Estimated by a model fitted to DFT

monoclinic HfO₂ (P2₁/c, no. 14), Ba substitutional on Hf next to a La substitutional on Hf
functional: surrogate HSE
remark: shallow levels aren't counted
(0/1-) charge transition level below the CBM: 4.76 eV